Q: What does ML-DFT (r2SCAN) give for Co3Si2Ni3Ge3Pd in P-6m2, No. 187?
A: The predicted band gap is 0.00 eV.

Q: What does ML-HSEsol give for Li4Sr2LuAlGeN6 in Cm?
A: The energy of formation is -0.92 eV per atom.

Task: estimate the ML-DFT (r2SCAN) result for Ce2Pd4ZnSi3 in P-4m2, No. 115.
Answer: shear modulus 37.1 GPa

Q: What does ML-DFT (r2SCAN) give for LiAu5Ga2 in Pbam?
A: The shear modulus is 20.7 GPa.

Task: estimate the ML-r²SCAN+rVV10 result for a-Ti0.68Ba0.32O1.68 (remark: a learned potential made the glass).
Answer: formation energy -3.38 eV/atom

Task: estimate the ML-r²SCAN+rVV10 with HSE06 band edges result for Zr2Ni(211) on Cu3TaSe4(100) (remark: this method failed a lab check).
Answer: electron barrier 0.94 eV

Task: estimate the ML model of the study of a defect (r²SCAN+rVV10, against HSE06's band edges) result for the point defect Si_S in WMoSeS3 in P-6m2, No. 187 (remark: further charges may be stable).
Answer: defect's formation energy in mid-gap, under the growth that favours it 2.58 eV

Q: What does ML-r²SCAN+rVV10 with HSE06 band edges give for NaLuS2(0001) covered by MgF2(101), fit 2?
A: The valence offset (film less substrate) is -6.34 eV.